ML-hybrid DFT (HSE06) gives substitutional N on the Se site (NSe) in Na₂PtSe₂ (No. 36) (remark: further charges may be stable) an acceptor level (0/-) above E_v of 1.53 eV. ML-hybrid DFT (HSE06) gives substitutional Mg on the La site (MgLa) in LaCuOSe (lanthanum copper oxyselenide) (No. 129) (remark: further charges may be stable) an acceptor level (0/-) above E_v of 0.01 eV. ML-hybrid DFT (HSE06) gives substitutional N on the O site (NO) in Bi₂(SeO₃)₃ (bismuth selenite) (No. 14) (remark: further charges may be stable) an acceptor level (0/-) above E_v of 1.52 eV. ML-r2SCAN+rVV10 with HSE06 band edges predicts that a missing Sc atom (VSc) in LaScTe₃ (No. 63) (remark: further charges may be stable) has an acceptor level (0/-) above E_v of 0.00 eV. ML-hybrid DFT (HSE06) predicts that a Mg-on-Se antisite defect (MgSe) in Mg₂Ga₂Se₄S (No. 164) (remark: further charges may be stable) has an acceptor level (0/-) above E_v of 1.57 eV. ML-hybrid DFT (HSE06) gives substitutional Se on the As site (SeAs) in ZnGa₂SiAs₄ (No. 121) (remark: further charges may be stable) an acceptor level (0/-) above E_v of 1.73 eV. ML-r2SCAN with HSE06 band edges predicts that substitutional Zn on the Ge site (ZnGe) in Ba₂GeO₄ (barium orthogermanate) (No. 14) (remark: further charges may be stable) has an acceptor level (0/-) above E_v of 1.75 eV. ML-hybrid DFT (HSE06) gives a Na-on-Cd antisite defect (NaCd) in Na₆CdI₈ (No. 225) (remark: further charges may be stable) an acceptor level (0/-) above E_v of 0.45 eV. ML-r2SCAN with HSE06 band edges predicts that Gd on Ge's site in GdBi5Ge6Te15 (P31m) (remark: further charges may be stable) has an acceptor level (0/-) above E_v of 1.08 eV. ML-r2SCAN with HSE06 band edges predicts that substitutional Ru on the Ta site (RuTa) in ScTaO₄ (scandium tantalate) (No. 30) (remark: further charges may be stable) has an acceptor level (0/-) above E_v of 2.37 eV. ML-hybrid DFT (HSE06) gives a native Bi interstitial (Biᵢ) in MgCu₂Bi₆O₁₂ (No. 115) (remark: further charges may be stable) an acceptor level (0/-) above E_v of 2.35 eV. ML-r2SCAN with HSE06 band edges gives Al on Si's site in Y2SiO5 (P21/c) (remark: further charges may be stable) an acceptor level (0/-) above E_v of 1.15 eV. ML-hybrid DFT (HSE06) gives substitutional P on the Si site (PSi) in Ag₂ZnSiTe₄ (No. 82) (remark: further charges may be stable) an acceptor level (0/-) above E_v of 1.10 eV. ML-r2SCAN+rVV10 with HSE06 band edges gives Ni vacancy in SmNiIrSe4 (C2) (remark: further charges may be stable; 4f levels left out) an acceptor level (0/-) above E_v of 0.26 eV. ML-r2SCAN with HSE06 band edges gives Mg on Y's site in Y2MgHfO6 (P-1) (remark: further charges may be stable) an acceptor level (0/-) above E_v of 1.19 eV. ML-r2SCAN with HSE06 band edges gives substitutional Nb on the Si site (NbSi) in Cu₂MgSiSeS₃ (No. 8) (remark: further charges may be stable) an acceptor level (0/-) above E_v of 2.08 eV. ML-r2SCAN with HSE06 band edges predicts that a native O interstitial (Oᵢ) in CuZr₂O₅ (No. 9) (remark: further charges may be stable) has an acceptor level (0/-) above E_v of 1.54 eV. ML-DD-RSH-CAM predicts that a missing Ag atom (VAg) in Mg₂Al₃Cd₄Ag₃S₁₂ (No. 38) (remark: further charges may be stable) has an acceptor level (0/-) above E_v of 0.59 eV. ML-r2SCAN with HSE06 band edges gives Ni on V's site in Ca2V2O7 (C2/m) (remark: further charges may be stable) an acceptor level (0/-) above E_v of 1.98 eV. ML-r2SCAN+rVV10 with HSE06 band edges gives a missing Ga atom (VGa) in Ag₂InGaSe₄ (No. 82) (remark: further charges may be stable) an acceptor level (0/-) above E_v of 0.44 eV. ML-r2SCAN with HSE06 band edges predicts that a substitutional neodymium impurity at the palladium site in PdSrGeO5 (C2/c) (remark: further charges may be stable; 4f levels left out) has an acceptor level (0/-) above E_v of 0.42 eV. ML-r2SCAN+rVV10 with HSE06 band edges gives substitutional Zr on the Li site (ZrLi) in Li₂AgCuS₂ (No. 72) (remark: further charges may be stable) an acceptor level (0/-) above E_v of 2.21 eV. ML-DD-RSH-CAM predicts that Cu on Mg's site in Mg3Sb2 (P-3m1) (remark: further charges may be stable) has an acceptor level (0/-) above E_v of 0.00 eV. ML-r2SCAN with HSE06 band edges gives substitutional Li on the Sr site (LiSr) in Sr₂CuGaO₃S (No. 129) (remark: further charges may be stable) an acceptor level (0/-) above E_v of 0.10 eV. ML-r2SCAN+rVV10 with HSE06 band edges predicts that substitutional W on the Sb site (WSb) in La₃SbS₆ (No. 36) (remark: further charges may be stable) has an acceptor level (0/-) above E_v of 1.71 eV. ML-r2SCAN+rVV10 with HSE06 band edges predicts that substitutional Be on the Se site (BeSe) in HgZnSe₂ (No. 33) (remark: further charges may be stable) has an acceptor level (0/-) above E_v of 1.10 eV. ML-hybrid DFT (HSE06) predicts that substitutional Ni on the Sn site (NiSn) in Rb₂SrSnTe₄ (No. 121) (remark: further charges may be stable) has an acceptor level (0/-) above E_v of 0.49 eV. ML-hybrid DFT (HSE06) predicts that substitutional Ca on the Y site (CaY) in YF₃ (yttrium fluoride) (No. 165) (remark: further charges may be stable) has an acceptor level (0/-) above E_v of 1.10 eV. ML-r2SCAN+rVV10 with HSE06 band edges gives Te on Br's site in NaNb4Br11 (Pmma) (remark: further charges may be stable) an acceptor level (0/-) above E_v of 0.91 eV. ML-hybrid DFT (HSE06) gives substitutional Mg on the Ga site (MgGa) in BaSr₂GaO₄F (No. 140) (remark: further charges may be stable) an acceptor level (0/-) above E_v of 0.92 eV. ML-hybrid DFT (HSE06) gives a missing Ca atom (VCa) in CaZn₂As₂ (No. 164) (remark: further charges may be stable) an acceptor level (0/-) above E_v of 0.02 eV. ML-hybrid DFT (HSE06) gives substitutional Si on the Sb site (SiSb) in Cs₁₄Zn₃Ag₇Sb₉P₄ (No. 63) (remark: further charges may be stable) an acceptor level (0/-) above E_v of 0.69 eV.